Estimates, from a fitted model

# ML-estimated bulk modulus [GPa]; ML-estimated ΔH_f [eV/atom]; ML-estimated atomic volume Ω [Å^3]; ML-estimated Debye temperature Θ_D [K]; ML-estimated maximum zone-centre phonon frequency [cm⁻¹]
Ga0.24Fe0.76 = 143, -0.13, 12.40, 368, 274
Sr3ZnPdO6 = 127, -2.27, 13.52, 406, 610
Cu1.862Ag0.098S = 80, -0.25, 15.67, 252, 336
Tb3K9Mo2Cl26C = 18.1, -2.00, 27.5, 190, 474
NiCr2Se4 = 66, -0.62, 18.07, 262, 277
Zn2NiTeO6 = 172, -1.52, 10.71, 459, 721
Pd0.91Ni0.09 = 193, -0.02, 14.49, 287, 223
YTlTe2 = 32.6, -1.18, 33.6, 166, 150
SnBrO = 26.3, -1.33, 22.7, 175, 604
AsW = 197, -0.11, 16.09, 368, 283
Mn3Ni2O8 = 173, -1.73, 9.83, 559, 694
Ba(RhCe3)4 = 31.1, -0.43, 30.4, 134, 180
hexagonal La0.43Ru0.57 [P6_3/mmc] = 87, -0.22, 21.8, 182, 251
Zr2Ni17 = 182, -0.25, 11.97, 410, 293
Sr4LiB5N8 = 81, -1.26, 13.31, 439, 1852
KGaSi2O6 = 75, -2.84, 12.82, 533, 1105